Output of a DFT surrogate for possibly hypothetical materials

We ran ML-DFT (r2SCAN) on a CaCuScTeSe₂(311) slab [Cmcm] and found that its surface energy is 0.43 J/m².
When amorphous Ni70P12B15Co3 is calculated with ML-DFT (r2SCAN) (remark: a learned potential made the glass), the formation energy is -0.22 eV/atom.
We ran ML-r2SCAN with hybrid band edges on a-Ta₀.₇In₀.₃O₁.₈₉N₀.₂₁ on top of 4H-SiC (remark: a learned potential made the glass; this method failed a lab check) and found that its electron barrier is -0.13 eV.
When cobalt hafnium oxide (CoHfO₃) [R-3c] is calculated with ML-r2SCAN+U, the mean linear thermal expansion at 300 K is 5.6 ppm/K.
We ran ML-DFT (r2SCAN) on RbCuHfTeS₂ [Cmcm] and found that its predicted band gap is 0.15 eV.
We ran ML-r2SCAN+rVV10 on V_Te⁰ in Cs₂Ba₆Si₃Te₁₂S₂ [C2/m] (Te-rich) and found that its formation energy is 0.84 eV.
We ran ML-r2SCAN+U on MnGaO3 [P21/m] and found that its electron effective mass is 1.96 electron masses.
When the (110) surface of thallium gallium nitride (TlGa₁₅N₁₆) [Im-3m] is calculated with ML-DFT (r2SCAN), the surface energy is 1.16 J/m².
When magnesium molybdenum nitride (Mg₅MoN₆) [C2/m] is calculated with ML-DFT (r2SCAN), the shear modulus is 123 GPa.
When W_Bi in Bi₂O₂(WO₃) [Aem2] (in the growth that favours it most) is calculated with ML-r2SCAN+rVV10 with HSE06 band edges (remark: further charges may be stable), the formation energy with Fermi level in mid gap is 2.28 eV.
We ran ML-r2SCAN+rVV10 on amorphous Ge32As18Te42Se8 (remark: a learned potential made the glass) and found that its formation energy is 0.05 eV/atom.
We ran ML-HSE06 with spin–orbit coupling on the Al₀.₅Ga₀.₅As₀.₆₂₅P₀.₃₇₅/GaP₀.₅₆₂₅Sb₀.₄₃₇₅ interface, strained to In₀.₃₇₅Ga₀.₆₂₅P (001) (remark: this method failed a lab check) and found that its hole barrier from the first layer into the second is -0.84 eV.
We ran ML-r2SCAN+rVV10 on the (100) surface of Mg2RhCuSb2 [I-42d] and found that its work function is 4.23 eV.
We ran ML-r2SCAN+rVV10 with HSE06 band edges on the orthorhombic IrSi(010)/hexagonal MoTe₂(0001) interface (remark: this method failed a lab check) and found that its electron barrier is 0.39 eV.
We ran ML-DFT (r2SCAN) on SrCr2Ge2 [P4/nmm] and found that its plasma frequency is 2.81 eV.
We ran ML-r2SCAN+rVV10 on Rb2AgSbBr6 [Fm-3m] and found that its electron effective mass is 0.273 electron masses.